Surrogate-model predictions (not first-principles results):

At the ML model of a learned potential level, amorphous Si61Y34Ti5 oxynitride with 7% N shows a mass density ρm of 3.4 g cm⁻³.
At the ML model of a learned potential level, amorphous Si0.49Al0.27Ta0.13Sr0.11O0.987N0.555 shows a mass density ρm of 3.8 g cm⁻³.
According to an ML model of a learned potential, amorphous As17Sb29Ge25Se29 has a mass density ρm of 5.2 g cm⁻³.
According to an ML model of a learned potential, amorphous Si0.83Al0.1Y0.07O1.393N0.348 has a mass density ρm of 2.7 g cm⁻³.
At the ML model of a learned potential level, amorphous Te35S65 shows a mass density ρm of 3.7 g cm⁻³.
At the ML model of a learned potential level, amorphous Ga11Si29Se60 (at.%) shows a mass density ρm of 3.5 g cm⁻³.
At the ML model of a learned potential level, amorphous (Al2O3)0.515(MgO)0.439(TiO2)0.045 shows a mass density ρm of 2.9 g cm⁻³.
At the ML model of a learned potential level, amorphous Se59Ta41 oxide shows a mass density ρm of 4.9 g cm⁻³.